Predictions of a model fitted to DFT for real and hypothetical materials (not calculations)

When the Ga2Ni7(001) surface (C2/m, no. 12) is calculated with ML-r²SCAN, the tensile surface stress averaged over directions is 2.19 N/m.
When the Bi6GeTe10(0001) surface (R-3m, no. 166) is calculated with ML-r²SCAN+rVV10, the tensile surface stress averaged over directions is 0.14 N/m.
When the ZrTi2Si(111) surface (P4/mmm, no. 123) is calculated with ML-r²SCAN, the tensile surface stress averaged over directions is 1.67 N/m.
We ran ML-r²SCAN on the Sr3(BiO3)As(10-11) surface (P63/mmc, no. 194) and found that its tensile surface stress averaged over directions is 0.28 N/m.
When the Zr3SiNi(130) surface (Cmcm, no. 63) is calculated with ML-r²SCAN, the tensile surface stress averaged over directions is 1.72 N/m.
We ran ML-r²SCAN on the (100) surface of EuLiPb2 (Cmcm) and found that its tensile surface stress averaged over directions is 0.28 N/m.
When the (210) surface of Y6MgIn2Se14 (Pa-3) is calculated with ML-r²SCAN+rVV10, the tensile surface stress averaged over directions is 0.60 N/m.
We ran ML-r²SCAN+U on the Ra2FeO3F(112) surface (P4/nmm, no. 129) and found that its tensile surface stress averaged over directions is 0.98 N/m.
When the (10-10) surface of Mg2Mn2Ta2O9 (P-3c1) is calculated with ML-r²SCAN, the tensile surface stress averaged over directions is -0.49 N/m.
We ran ML-r²SCAN on the Ni2AlSi(111) surface (Fm-3m, no. 225) and found that its tensile surface stress averaged over directions is 2.99 N/m.
We ran ML-r²SCAN+rVV10 on the (100) surface of Sr8Sb5Te (I-4) and found that its tensile surface stress averaged over directions is 0.25 N/m.
We ran ML-r²SCAN on the (100) surface of La2Zn4GeSi3 (P-4m2) and found that its tensile surface stress averaged over directions is 1.66 N/m.
When the Mn2Al2In3(010) surface (C2/m, no. 12) is calculated with ML-r²SCAN, the tensile surface stress averaged over directions is 1.00 N/m.
When the (100) surface of CaBiF6 (P-1) is calculated with ML-r²SCAN+U, the tensile surface stress averaged over directions is 0.31 N/m.
When the Ca4Ni2Sc3(001) surface (C2/m, no. 12) is calculated with ML-r²SCAN, the tensile surface stress averaged over directions is 0.28 N/m.
We ran ML-r²SCAN+U on the (11-2) surface of Sr2NiTeO6 (C2/m) and found that its tensile surface stress averaged over directions is -0.66 N/m.
When the CsSrMg(101) surface (P4/nmm, no. 129) is calculated with ML-r²SCAN, the tensile surface stress averaged over directions is 0.13 N/m.
We ran ML-r²SCAN on the Sr4CuFeO8(010) surface (Cmmm, no. 65) and found that its tensile surface stress averaged over directions is 1.48 N/m.
When the Fe4Al11(001) surface (P-1, no. 2) is calculated with ML-r²SCAN, the tensile surface stress averaged over directions is 0.87 N/m.
When the (20-1) surface of CeCoRh (C2/m) is calculated with ML-r²SCAN, the tensile surface stress averaged over directions is 2.15 N/m.
We ran ML-r²SCAN on the Y2Pd2Hf(001) surface (C2/c, no. 15) and found that its tensile surface stress averaged over directions is 1.18 N/m.
We ran ML-r²SCAN on the Sm10S19(201) surface (P42/n, no. 86) and found that its tensile surface stress averaged over directions is 0.99 N/m.
We ran ML-r²SCAN on the TiSi2(021) surface (Cmcm, no. 63) and found that its tensile surface stress averaged over directions is 2.14 N/m.
We ran ML-r²SCAN on the K2U2O7(100) surface (P-1, no. 2) and found that its tensile surface stress averaged over directions is 0.08 N/m.
We ran ML-r²SCAN on the (0001) surface of Ir3Fe2Ga3 (P-62m) and found that its tensile surface stress averaged over directions is 2.63 N/m.
When the fcc Co(110) surface is calculated with ML-r²SCAN, the tensile surface stress averaged over directions is 2.05 N/m.
We ran ML-r²SCAN on the LaZn2PN4(102) surface (I-42m, no. 121) and found that its tensile surface stress averaged over directions is 0.71 N/m.
We ran ML-r²SCAN+rVV10 on the ordered Ba0.5Sr0.5AgAs(10-11) surface (P-3m1, no. 164) and found that its tensile surface stress averaged over directions is 0.12 N/m.
We ran ML-r²SCAN on the InZn4(110) surface (I4/m, no. 87) and found that its tensile surface stress averaged over directions is 1.20 N/m.
When the Ca2Pt2In(201) surface (P4/mbm, no. 127) is calculated with ML-r²SCAN, the tensile surface stress averaged over directions is 0.75 N/m.
When the (20-1) surface of YbMn2P12 (C2/c) is calculated with ML-r²SCAN, the tensile surface stress averaged over directions is 0.55 N/m.
We ran ML-r²SCAN on the Ni2SnIn(100) surface (Fm-3m, no. 225) and found that its tensile surface stress averaged over directions is 0.68 N/m.